Estimates for ideal, clean interfaces

When cubic GeTe(100) on monoclinic MgWO$_4$(010) is calculated with ML-r²SCAN+rVV10, the work per unit area to separate the interface into two free surfaces is 0.3 J m-2. We ran ML-r²SCAN+rVV10 on L12 TmIn$_3$(100) on cubic LiI(100) (remark: this method failed a lab check: work of separation) and found that its work per unit area to separate the interface into two free surfaces is 0.5 J m-2.